Surrogate-model predictions

InGaZnO4 [P2/m], Br on O's site next to a vacancy of In, an ordered alloy by ML-HSE06 (remark: shallow levels aren't counted) → +2/+1 transition level relative to the CBM (downward) 2.07 eV
MgO [Fm-3m], Mn replacing a Mg atom next to Nb substituting for Mg by ML-HSE06 → fixed-charge binding energy for Mn_Mg(0) + Nb_Mg(+1) → Mn_Mg–Nb_Mg(+1) 0.29 eV